A fitted model's guesses for real and hypothetical materials

Task: estimate the ML-r²SCANh result for Sr$_4$Po$_2$Ge$_9$O$_{24}$ [P4$_2$/mbc].
Answer: high-frequency dielectric constant ε$_∞$ 3.60

Q: What does ML-HSE06 give for the KCuS$_5$(100) surface [Ibam] (from the bulk band edges)?
A: The VBM depth below vacuum is 5.57 eV.

Task: estimate the ML-r²SCAN result for a Sb$_3$Si electrode on amorphous Al$_2$O$_3$ (remark: a learned potential made the glass).
Answer: unrelaxed work of adhesion 0.33 J m-2

Task: estimate the ML-r²SCAN result for the ScPd(100) surface [Pm-3m].
Answer: electron work function 4.20 eV